Estimates for ideal, clean interfaces

| crystal | functional | remark | work of separation [J/m²] |
|---|---|---|---|
| cubic La(111) on cubic ZnS(111)A | surrogate r2SCAN+rVV10 | this method failed a lab check: work of separation | 1.91 |
| PbS(100) on Ba2CaWO6(001) | surrogate r2SCAN+rVV10 | - | 1.12 |